A fitted model's guesses for real and hypothetical materials.

Crystal  Symmetry  Case  Method  Remark  Result
CuN4O10  P21/m, No. 11  -  ML-r2SCAN+U+rVV10  -  m_e* 20.6 mₑ
Mo3Gd2Ba6O18  R-3, No. 148  Br substitutional on O (BrO)  ML-r2SCAN with HSE06 band edges  further charges may be stable  (0/-) level relative to the valence band maximum 3.48 eV
potassium tantalate/SrZr0.25Sn0.75O3 interface, coherently strained to (001)-oriented SrTiO3  -  -  an ML model of a dielectric-dependent hybrid + SOC  this method failed a lab check  band offset VBM(first layer) − VBM(second layer) 0.38 eV
PdSn/Cd2SeTe(110) Schottky contact  -  -  ML-r2SCAN with HSE06 band edges  this method failed a lab check  barrier height Φ_Bn 0.04 eV
Si0.25Ge0.75/Si0.53125Ge0.46875 on Si(110)  -  -  ML-HSE06 + SOC  this method failed a lab check  band offset CBM(second layer) − CBM(first layer) -0.01 eV
alpha-W  -  dilute Mn impurity  ML-r2SCAN meta-GGA  -  solution energy E_sol (elemental solute reference) 0.63 eV
Mn4Sc5Pt  P4/mmm, No. 123  -  ML-r2SCAN meta-GGA  -  Drude plasma energy ħΩ_p 3.60 eV
amorphous Ge66Sb6Te28  -  -  ML-r2SCAN meta-GGA  a learned potential made the glass  static k value 28.0
CuTaSi  P-62m, No. 189  -  ML-r2SCAN meta-GGA  -  estimated VBM–CBM gap 0.00 eV
ilmenite-structured magnesium titanate (10−14) covered by lead(001)  -  -  ML-r2SCAN+rVV10 with HSE06 band edges  -  barrier height Φ_Bn 0.95 eV
Ti3Ge2  P4/mbm, No. 127  (211) face  an ML model of the study of adsorption in HSE06+D4 (starting from r2SCAN+rVV10's structures)  -  oxygen adsorption energy E_ads at the HSE06-D4 level -3.16 eV
ordered CoSe0.6S0.4  C2/m, No. 12  -  ML-r2SCAN+rVV10  -  formation energy -0.32 eV atom⁻¹
low albite (AlNaSi3O8)  -  -  ML-HSE06 hybrid DFT  -  optical dielectric constant 2.27
Li2PbCdF8  Cmmm  F migration by the interstitial mechanism, charge: -1, path: the easiest  ML-r2SCAN on a learned potential's paths  -  migration barrier E_m 0.43 eV
Hf5K4O12  P-3, No. 147  -  ML-r2SCAN+rVV10  -  B_0 121 GPa
Cr26Nb13Ge6  Fmm2, No. 42  (100) face  ML-RPBE  -  E_vac − E_F 4.14 eV
amorphous As48Zn32Lu10Ge10 oxide  -  -  ML-r2SCAN+rVV10  a learned potential made the glass  Young's modulus 68 GPa
BaSr4U3O14  Cmce  -  ML-HSE06 hybrid DFT  -  formation energy -3.26 eV atom⁻¹
L12 VRh3(111)/tetragonal Ag2BaGeS4(100)  -  -  ML-r2SCAN+rVV10 with HSE06 band edges  this method failed a lab check  barrier height Φ_Bn 1.18 eV
amorphous 78SiO2–12.8La2O3–9.1Al2O3 (mol%)  -  -  ML-r2SCAN meta-GGA  a learned potential made the glass  estimated E_g (with band tails) 4.43 eV
Co8Fe8Mg7Ge  Imma, No. 74  -  ML-r2SCAN meta-GGA  -  estimated VBM–CBM gap 0.00 eV
MoCuO3F2  P21/m, No. 11  (010) face, from the bulk band edges  ML-r2SCAN meta-GGA  -  VBM depth below vacuum 7.88 eV
Al4Rb4Ge19  P-43n, No. 218  temperature: 300  ML-r2SCAN meta-GGA  -  isotropic average of the lattice thermal conductivity tensor at 300 K without isotopic disorder (phonon Boltzmann equation, r2SCAN meta-GGA) 3.7 W/m-K
Cu3LuSeS2  C2/m, No. 12  -  ML-r2SCAN meta-GGA  without LO-TO splitting  highest-frequency Γ mode without LO–TO splitting 317 cm⁻¹